To the reader: each result here is what a machine-learned model estimates the named functional would give, not a calculation or measurement. Some random noise has been added.

[estimated HSE06] The binding energy (drop in energy from two distant neutral defects to one neutral pair) for F occupying one Si site as a nearest neighbour of N at an interstitial site in SiGe (F-43m) is 2.5 eV.
For a system consisting of Al at an interstitial site with Li at a site normally held by Ti as its nearest neighbour in TiO2 (I41/amd), the estimated HSE06 pair binding strength (energy by which the neutral pair lies below its separate neutral constituents) is 5.56 eV.
Entry for a film of In(101) on NiSi(011) (MnP structure) with Cl impurities at 3.0e14 cm⁻² at the interface (remark: this method has passed no lab check, and failed one on pairs that react): estimated r2SCAN+rVV10 work of separation (relaxed, with the impurity staying on whichever surface gives the lower energy) = about 1.4 J/m².
Note that the estimated HSE06 full dissociation energy (cost of separating the cluster into a vacancy and individual dopants, all neutral) for a vacancy with two As and one Be on neighbouring lattice sites in germanium is 3.6 eV.
We consider a defect pair in bulk 2H-WS2 with Cl occupying one S site next to Si substituting for W (remark: all defects neutral), for which the estimated HSE06 pair binding energy is 1.58 eV.
Estimated binding energy (neutral pair relative to its separate neutral parts, positive if bound) for a defect pair in ZnS with an interstitial Nb atom next to interstitial Ti (estimated HSE06): 2.5 eV.
